an ML model of a dielectric-dependent hybrid + SOC gives the junction between β-Al1.5Ga0.5O3 and β-Al1.5In0.5O3, coherently strained to (001)-oriented β-Al0.25Ga1.75O3 (remark: this method failed a lab check) a conduction band offset (second layer relative to the first layer) of -0.49 eV. an ML model of a dielectric-dependent hybrid + SOC gives the junction between β-Al0.25In0.5Ga1.25O3 and β-Ga2O3, coherently strained to (−201)-oriented β-Al0.5In0.5GaO3 (remark: this method failed a lab check) a conduction band offset (second layer relative to the first layer) of -0.13 eV. an ML model of a dielectric-dependent hybrid + SOC predicts that β-Al0.25In0.5Ga1.25O3/β-Al0.75In0.5Ga0.75O3 on β-AlIn0.25Ga0.75O3(−201) (remark: this method failed a lab check) has a conduction band offset (second layer relative to the first layer) of 0.24 eV. an ML model of a dielectric-dependent hybrid + SOC gives the junction between PbZr0.25Hf0.75O3 and LaSc0.25Lu0.75O3, coherently strained to (001)-oriented Ca0.5Pb0.5SnO3 (remark: this method failed a lab check) a conduction band offset (second layer relative to the first layer) of 2.94 eV. an ML model of a dielectric-dependent hybrid + SOC predicts that KTa0.25Nb0.75O3/LaGa0.5In0.5O3 on SrTiO3(001) (remark: this method failed a lab check) has a conduction band offset (second layer relative to the first layer) of 2.48 eV. an ML model of a dielectric-dependent hybrid + SOC predicts that β-Al0.25In0.5Ga1.25O3/β-Al0.25Ga1.75O3 on β-In0.5Ga1.5O3(010) (remark: this method failed a lab check) has a conduction band offset (second layer relative to the first layer) of 0.34 eV. an ML model of a dielectric-dependent hybrid + SOC predicts that the junction between KNb0.5Sb0.5O3 and LaScO3, coherently strained to (001)-oriented AgNbO3 (remark: this method failed a lab check) has a conduction band offset (second layer relative to the first layer) of 1.96 eV. an ML model of a dielectric-dependent hybrid + SOC gives the junction between β-Ga2O3 and β-Al1.5Ga0.5O3, coherently strained to (001)-oriented β-Al1.25In0.25Ga0.5O3 (remark: this method failed a lab check) a conduction band offset (second layer relative to the first layer) of 1.34 eV.